| Compound | Space group | Case | Functional | Remark | Result |
|---|---|---|---|---|---|
| YSi/AlGaN₂ (0001) Schottky contact | - | - | ML-DFT-r2SCAN | - | interface energy 0.62 J/m^2 |
| ZrTeSe₄ in bilayer form | - | - | ML-r2SCAN+rVV10 | this method failed a lab check | reversible work of separation per unit interface area 0.274 J/m^2 |
| Ti₅IrZn₂ | I4/mmm | V(Zn) (q = 0), Zn-rich | ML-DFT-r2SCAN | - | formation energy E_f 2.08 eV |
| Al₂SiO₅ (101)–In (101) interface | - | - | ML-r2SCAN+rVV10 | this method failed a lab check | interfacial cleavage energy 0.45 J/m^2 |
| amorphous La₀.₅In₀.₃₇Si₀.₁₃O₁.₅₆ | - | - | ML-r2SCAN+rVV10 | a learned potential made the glass | gravimetric density 6.06 g/cm^3 |
| ordered HgGe₀.₅Si₀.₅As₂ | I4̄ | (103) slab | ML-r2SCAN+rVV10 | - | surface formation energy 0.69 J/m^2 |
| GaPO₄ (011̄2)–Pb (111) interface | - | - | ML-r2SCAN+rVV10 with HSE06 band edges | - | n-type barrier height 2.36 eV |
| Fe₁₅Ni₁₇ | R3̄m | (101̄4) slab | ML-RPBE | - | RPBE-calculated oxygen adsorption energy ΔE_O* -0.51 eV |
| Ba₅SiSnMoO₁₁ | P2₁ | - | ML-r2SCAN+U and HSE06 | - | static dielectric constant 17.8 |
| BaRa2ScIrO6 | R-3c | - | ML-DFT-r2SCAN | - | electron effective mass 1.10 m_e |
| TaRhV | Pnma | - | ML-DFT-r2SCAN | - | predicted electronic band gap 0.00 eV |
| TeSe₂ | R3̄m | Hᵢ | ML-DFT-HSE06 | further charges may be stable | (+/0) defect level above the top of the valence band 0.37 eV |
| CaZrF₆ | R3̄ | - | ML-r2SCAN+U and HSE06 | - | static dielectric constant 5.68 |
| HfAg₂ | P6/mmm | (101̄1) slab | ML-DFT-r2SCAN | - | work function Φ 4.14 eV |
| amorphous titanium hafnium oxynitride (Hf/(Ti+Hf) = 0.44, N/(N+O) = 0.2) | - | - | ML-DFT-r2SCAN | a learned potential made the glass | low-frequency dielectric constant 27.2 |
| amorphous Nb48Mo31Ni21 oxide | - | - | ML-r2SCAN+rVV10 | a learned potential made the glass | ΔEf -2.50 eV per atom |
| Bi₅S₄ | Pnma | - | ML-r2SCAN+rVV10 | - | E_f -0.24 eV per atom |
| BaPdTe | I4₁md | C(Te), growth conditions giving the lowest defect formation energy | ML-r2SCAN+rVV10 with HSE06 band edges | further charges may be stable | midgap formation energy 4.03 eV |
| LiGaO2 | C2/m | (10-1) surface | ML-r2SCAN+U+rVV10 | - | E_vac − E_VBM 6.30 eV |
| MgBe₂As₂ | P3̄m1 | for T = 300 K | ML-DFT-r2SCAN | - | lattice thermal conductivity κ_pure of isotopically pure material 12.2 W/mK |
| Ba4InSn4Bi3Au8 | P2 | - | ML-r2SCAN+rVV10, quasi-harmonic to first order | - | direction-averaged linear expansion coefficient αL(300 K) computed with the r2SCAN functional 15.3 10⁻⁶/K |
| Zr₀.₅₆Ga₀.₁₅Ge₀.₂₉ glass | - | - | ML-r2SCAN with HSE06's shift | a learned potential made the glass; this method failed a lab check | predicted band gap energy by the Tauc method 2.72 eV |
| Zn2SiGeAs4 | I-4 | (100) surface | ML-DFT-r2SCAN | - | surface formation energy 0.86 J/m^2 |
| BaSr2Ru3O9 | Pbcm | - | ML-DFT-r2SCAN | - | plasma frequency 2.04 eV |